Approximate values: calculated results with some random noise added.

If you need the migration barrier (along [0 1 0]) for interstitial Sn (Sn_i) diffusion in ordered crystalline IGZO (P2/m, No. 10, q = +2) (remark: r2SCAN's barrier changed by -0.48 eV from the smaller supercell to the larger, so it may not be converged in the cell's size; In r2SCAN a form with the displaced host atom further from the guest, or the host further rearranged, lies up to 0.3 eV below the lowest compact form), approximate r2SCAN meta-GGA gives about 1.41 eV.
Q: What is the approximate HSE06 hybrid DFT binding energy (positive if they attract) (between neutral defects) for an O dopant on a S site paired with an O dopant on a S site in 2H-molybdenum disulfide? A: -0.4 eV.
System: Ge on Al's site next to a vacancy of N in wurtzite AlN (P63mc); functional: approximate r2SCAN meta-GGA; metastable transition level above valence band (0/-1): 4.26 eV.
For the migration barrier (within the (0 0 1) plane) of interstitial Be (Be_i) diffusion in ordered zinc-blende In0.5Ga0.5As (P-4m2, No. 115, q = +2), approximate HSE06 hybrid DFT yields 1.14 eV.
The approximate r2SCAN meta-GGA result for the transition level above valence band (0/-1) of a N dopant on a P site paired with a N dopant on a P site in 3C-gallium phosphide is about 1.88 eV.
The approximate r2SCAN with HSE06 band edges data give the hole barrier for ScRu on Si(111) (remark: this method failed its lab check) as about 0.63 eV.
In the case of diffusion of the Ru_Rh-V_Rh complex in fcc rhodium (Fm-3m, No. 225), the vacancy formation energy from approximate r2SCAN meta-GGA is 2.3 eV.
For In_Al or In_Ga at the Al0.25Ga0.75As/GaAs(001) interface (sheet concentration of 1.56×10¹⁴ atoms/cm²), approximate HSE06 hybrid DFT gives the segregation energy (from the interior of GaAs) as about 0.0 eV.
Property: binding energy (positive if they attract) (between neutral defects); system: Al on Zr's site next to F on O's site in monoclinic ZrO2 (P21/c); approximate HSE06 hybrid DFT value: 4.14 eV.
The partition energy (inside In0.25Ga0.75N less inside GaN) obtained with approximate HSE06 hybrid DFT for P_N at the In0.25Ga0.75N/GaN(0001) interface (sheet concentration of 2.85×10¹⁴ atoms/cm²) is about -0.2 eV.
Using approximate r2SCAN meta-GGA, we find that the top of the highest hop in which the guest moves for diffusion of the Au_Co-V_Co complex in hcp cobalt (P63/mmc, No. 194) is 0.29 eV.
The entry for NbC on InP(001) (remark: this method failed a lab check: a barrier's change between two contacts on one III–V crystal; this method failed a lab check: a barrier's change between two nitrides or other such compounds on Si or Ge) records the approximate r2SCAN with HSE06 band edges hole barrier as about 0.9 eV.
The valence offset (film less substrate) that approximate r2SCAN+rVV10 with HSE06 band edges assigns to AgGaTe2 (101) [I-42d] on a CsAgO (110) [I4/m] substrate is about 0.19 eV.
Using approximate r2SCAN meta-GGA, we find that the segregation energy per defect for the (0001) twist boundary (Σ7 CSL) of Ru with S solute occupying the large-volume host site is about -1.52 eV.
The approximate HSE06 hybrid DFT result for the transition level above valence band (+2/+1) of H at an interstitial site paired with a La dopant on a Hf site in ferroelectric orthorhombic hafnium oxide (remark: the host may rearrange around La_Hf–H_i(+2)) is 0.1 eV.
With approximate HSE06 hybrid DFT, the segregation energy (from the interior of InP) for Sb in place of As or P at the interface of In0.5Ga0.5As on InP(001) (1.43×10¹⁴ per cm²) is -0.1 eV.
